Estimates, from a fitted model

For each compound: ML-estimated shear modulus G [GPa]; ML-estimated bulk modulus [GPa]
Ta2MgO (tantalum magnesium oxide) is 90, 200
Al-Co-W-Mo compound Al0.8Co6.32W0.22Mo0.66 is 90, 203
Fe3O2 is 51, 139
Cr1 O7 Te2 is 66, 101
LiMgF3 (lithium magnesium fluoride) is 52, 85
C1 S1 Sn2 is 26, 49.9
NaInSn2S6 is 19, 37.1
RbSrF3 (rubidium strontium fluoride) is 22, 42.7